Estimated by a model fitted to DFT

ML-estimated HSE06 gives a complex of Be occupying one Al site and Fe substituting for Al at nearest-neighbour separation in alpha-Al2O3 in R-3c (remark: shallow levels aren't counted) a thermodynamic +1/0 level above the valence band of 1.04 eV.
surrogate HSE06 gives a complex of the Y_Hf substitutional defect and Na at a site normally held by Hf at nearest-neighbour separation in monoclinic HfO2 in P21/c (remark: shallow levels aren't counted) a E(-1/-2) − E_VBM of 1.17 eV.